A fitted model's guesses for real and hypothetical materials:

| Crystal | Space group | System | Functional | Remark | Result |
|---|---|---|---|---|---|
| Ra(SH)I | P6$_3$mc | - | ML-DFT-HSE06 | - | estimated electronic band gap 4.68 eV |
| Er$_3$LuAg$_4$ | Pnma | - | ML-DFT-r2SCAN | - | shear modulus G 26.1 GPa |
| Ga$_{0.6875}$In$_{0.3125}$Sb/AlSb$_{0.8125}$As$_{0.1875}$, (110) orientation, at the in-plane lattice constant of In$_{0.046}$Al$_{0.954}$Sb | - | - | ML-HSE06+SOC | this method failed a lab check | conduction-band offset (AlAs$_{0.1875}$Sb$_{0.8125}$ minus In$_{0.3125}$Ga$_{0.6875}$Sb) 0.56 eV |
| CdZn$_4$Se$_4$S | Imm2 | point defect Mg$_\text{Cd}$ | ML-DFT-HSE06 | further charges may be stable | acceptor ionization energy (0/1−) 2.78 eV |
| Ca$_3$FeBi$_3$O$_{11}$ | P$\bar{3}$m1 | - | ML-DFT-r2SCAN | - | bulk modulus B 134 GPa |
| Mg$_6$ZrO$_8$ | Fm$\bar{3}$m | (Zr_Mg + Mg_Zr) defect complex, charge: 0 | ML-DFT-r2SCAN | - | site-exchange energy for two neighboring atoms 1.28 eV |
| amorphous Te–Y–Al–O–N (29.2 at.% Te, 6.7 at.% Y, 1.5 at.% Al, 46.3 at.% O and 16.3 at.% N) | - | - | ML-DFT-HSE06 | a learned potential made the glass | estimated gap with tail states 2.88 eV |
| WRh2Ag | P4/mmm | (102) surface | an ML model of the study of adsorption in HSE06 (starting from r2SCAN's structures) | - | HSE06 adsorption energy of CO -2.10 eV |
| indium monoselenide | C2/m | point defect H$_\text{Se}$, at the chemical potential limit most favorable to the defect | ML-r2SCAN+rVV10 with HSE06 band edges | further charges may be stable | formation energy with the Fermi level at midgap 1.55 eV |
| Ba0.5Sr0.5HfO3/NaTa0.5Nb0.5O3 on KTaO3(001) | - | - | an ML model of a dielectric-dependent hybrid+SOC | this method failed a lab check | valence-band offset (Ba$_{0.5}$Sr$_{0.5}$HfO$_3$ minus NaTa$_{0.5}$Nb$_{0.5}$O$_3$) -0.33 eV |
| CaMg$_{14}$FeO$_{16}$ | P4/mmm | 300 K | ML-r2SCAN+U | - | isotopically pure lattice thermal conductivity 18.3 W/m·K |
| film of monoclinic Ir$_4$Si$_5$(100) on cubic InAs(110) | - | - | ML-r2SCAN+rVV10 | this method failed a lab check | W$_{sep}$ 1.57 J/m2 |
| (131) Ca$_2$CdSeS$_2$ surface | Pca2$_1$ | from the bulk band edges | ML-r2SCAN+rVV10 | - | valence band maximum below the vacuum level 5.38 eV |
| YVO$_4$(100)/Al(111) interface | - | - | ML-r2SCAN+rVV10 | this method failed a lab check | W$_{sep}$ 0.78 J/m2 |
| P63/mmc TiSe(10-10) on I4/mmm Na4OI2(001), fit 2 | - | - | ML-r2SCAN+rVV10 with HSE06 band edges | this method failed a lab check | n-type Schottky barrier 2.06 eV |
| Ba$_{11}$Mg$_3$In$_4$O$_{20}$ | P$\bar{3}$m1 | - | ML-DFT-r2SCAN | - | shear modulus G 38.8 GPa |